According to ML-r2SCAN+rVV10, the NbC(100)–single-layer MoSe2 interface has an unrelaxed W_sep of 0.67 J/m^2.
At the ML-DD-RSH-CAM level, Mg_Ga in GaN (gallium(III) nitride) in P6_3mc (remark: further charges may be stable) shows a transition level ε(0/-) measured from the VBM of 0.62 eV.
According to ML-r2SCAN with HSE06 band edges, Br_O in HfTiO4 (hafnium titanate) in P2/c (under the most favorable growth conditions for the defect) (remark: further charges may be stable) has a formation energy for E_F in the middle of the band gap of 1.67 eV.
At the ML-HSE06 hybrid DFT level, AlZrTe in P4/nmm shows a predicted bandgap energy of 0.00 eV.